* Si–Te–S glass (15 at.% Si, 65 at.% Te and 20 at.% S): ML-DFT (r2SCAN) (remark: a learned potential made the glass) dielectric constant κ (static) 21
* GaSnSiOx glass (Ga:Sn:Si = 48:44:8): ML-DFT (r2SCAN) (remark: a learned potential made the glass) dielectric constant κ (static) 12